Machine-learning estimates, not calculations

Crystal, Space group, System, Functional, Migration barrier [eV]
AlN (aluminum nitride), P63mc, "diffusion of interstitial manganese, wurtzite, net charge 0", surrogate HSE06, 1.21